Estimated by a model fitted to DFT

With ML-estimated HSE06, we obtain for Co at an interstitial site paired with the O monovacancy at nearest-neighbour distance in monoclinic HfO2 (P21/c) a binding energy of the pair in charge state +5 of -1.01 eV.
With ML-predicted HSE06, we obtain for the Li_Si-Lu_C complex in 4H-SiC a stabilization energy of the pair in Li_Si(0) + Lu_C(+2) → Li_Si–Lu_C(+2) of 4.45 eV.